KNb3O8 in Cmcm, F on O's site; ML-r2SCAN with HSE06 band edges (remark: further charges may be stable); trap level Et − Ev (+/0) 3.8 eV
Al2InPt9 in No. 123; ML-DFT-r2SCAN; ωp 4.3 eV
a-Al0.11Te0.16Se0.73; an ML model of a learned potential; specific mass 4.3 g/cm^3
LiNaAs2S4 in No. 1; ML-DFT-r2SCAN; me* 0.5 mₑ
NaSrN2H3 in No. 11; ML-vdW-DF3-opt2; predicted electronic band gap 1.4 eV
a-Si0.8Ge0.2O2 gate dielectric on 1L MoSe2; ML-r2SCAN with hybrid band edges (remark: a learned potential made the glass; this method failed a lab check); conduction-band offset (Si0.8Ge0.2O2 minus MoSe2) 2.0 eV
Cd2K11Sb5 in No. 2; ML-r2SCAN+rVV10; predicted electronic band gap 1.0 eV
Cr3WBi12Te2O36 in No. 1; ML-DFT-r2SCAN (remark: without LO-TO splitting); highest Γ-point phonon frequency 899 cm-1